ML-r²SCAN+rVV10 gives Mo₅Ge₃(100) on CdBr₂(0001) [4H polytype] (remark: this method failed a lab check) an ideal work of separation of 0.59 J m⁻².
ML-r²SCAN+rVV10 predicts that the (100) surface of NaReO4 (space group C2) has an ionization potential of 7.91 eV.
ML-RPBE gives a (011̄5) slab of ScSr₂N₂ (scandium strontium nitride) (space group R3̄m) a ΔE_N (RPBE) of -0.37 eV.
ML-r²SCAN+rVV10 predicts that amorphous 62.1HfO₂·28.3Nb₂O₅·9.7Al₂O₃ (remark: a learned potential made the glass) has an energy of formation of -3.27 eV per atom.